Values estimated by a neural network

According to ML-r2SCAN+rVV10, Pb(001)/SrMoO₄(001) (scheelite structure) (remark: this method failed a lab check) has a W_sep of 0.31 J m⁻².

At the ML-r2SCAN+rVV10 level, Pb(111)/In₂O₃(112̄0) (corundum structure) (remark: this method failed a lab check) shows a W_sep of 0.82 J m⁻².

At the ML-r2SCAN+rVV10 level, CuPd(110)/Si₃N₄(0001) (β-silicon nitride structure) (remark: this method failed a lab check) shows a W_sep of 2.05 J m⁻².

According to ML-r2SCAN+rVV10, Pd(111)/Ti₂N(110) (anti-rutile structure) (remark: this method failed a lab check) has a W_sep of 4.38 J m⁻².

At the ML-r2SCAN+rVV10 level, V(110) on MoSi2(101) (molybdenum disilicide structure) (remark: this method failed a lab check) shows a W_sep of 4.77 J m⁻².

According to ML-r2SCAN+rVV10, Ir(001)/WO₂(100) (tugarinovite structure) (remark: this method failed a lab check) has a W_sep of 2.70 J m⁻².

At the ML-r2SCAN+rVV10 level, Ir(111)/TiAl-ended Ti₃AlC(111) (antiperovskite structure) (remark: this method failed a lab check) shows a W_sep of 6.18 J m⁻².

At the ML-r2SCAN+rVV10 level, CuPd(110)/MgAl₂O₄(001) (spinel structure) (remark: this method failed a lab check) shows a W_sep of 0.95 J m⁻².